Surrogate-model predictions

Calculations on YGa2 (10-11) on a Sb2Te3 (0001) substrate with estimated r²SCAN+rVV10 (remark: this method failed a lab check: work of separation) yield a work of separation of 0.76 J/m².

With estimated r²SCAN+rVV10, we obtain for Mo2N (001) on a CsCl (100) substrate (remark: this method failed a lab check: work of separation) a work of separation of 0.66 J/m².

Calculations on Al3Sc (111)/MoB2 (01−12) with estimated r²SCAN+rVV10 (remark: this method has passed no lab check, and failed one on pairs that react) yield a work of separation of 3.18 J/m².

Calculations on P21/c Co2Al9(001) on C2/m CoGe(110) with estimated r²SCAN+rVV10 yield a work of separation of 3.58 J/m².

Calculations on ScGe (001) on a CeO2 (111) substrate with estimated r²SCAN+rVV10 (remark: this method failed a lab check: work of separation) yield a work of separation of 1.77 J/m².

With estimated r²SCAN+rVV10, we obtain for Fm-3m TaN(100) on P-3m1 CaMg2N2(0001) (remark: this method failed a lab check: work of separation) a work of separation of 1.59 J/m².

Calculations on MoB (001) on a Be2C (111) substrate with estimated r²SCAN+rVV10 (remark: this method failed a lab check: work of separation) yield a work of separation of 1.54 J/m².

Calculations on Be (0001)/AlPO4 (10−12) with estimated r²SCAN+rVV10 (remark: this method failed a lab check: a work of adhesion's change between two substrates) yield a work of separation of 0.53 J/m².

Calculations on R3m MoS2(0001) on Fm-3m CaSe(100) with estimated r²SCAN+rVV10 yield a work of separation of 0.31 J/m².

With estimated r²SCAN+rVV10, we obtain for LaPt2 (110) on a CaTiO3 (100) substrate (remark: this method failed a lab check: work of separation) a work of separation of 1.79 J/m².

Calculations on Mo(110) on TiO2(001) (anatase structure) with estimated r²SCAN+rVV10 (remark: this method failed a lab check: a work of adhesion's change between two substrates) yield a work of separation of 2.22 J/m².

With estimated r²SCAN+rVV10, we obtain for Pnma Ni3B(010) on Pnma ScAlO3(110) (remark: this method failed a lab check: work of separation) a work of separation of 1.84 J/m².

Calculations on HfSi (210) on a VN (100) substrate with estimated r²SCAN+rVV10 yield a work of separation of 2.04 J/m².

Calculations on MgAu (111) on an AuSn (10-11) substrate with estimated r²SCAN+rVV10 yield a work of separation of 1.85 J/m².

With estimated r²SCAN+rVV10, we obtain for Be(0001) on Pd2Si(0001) (Fe2P structure) (remark: this method has passed no lab check, and failed one on pairs that react) a work of separation of 2.91 J/m².

Calculations on Cd (0001)/Ti-terminated Ti5Si3 (0001) with estimated r²SCAN+rVV10 (remark: this method has passed no lab check, and failed one on pairs that react) yield a work of separation of 2.41 J/m².